Compound & Symmetry & Theory & Bare plasma frequency ω$_{pl}$ [eV] \\
\hline
Na$_{12}$LiIn$_{6}$ & R-3, no. 148 & ML-r²SCAN+rVV10 & 2.4 \\
Ce3Au6Sn5 & Pmmn & ML-r2SCAN & 2.6 \\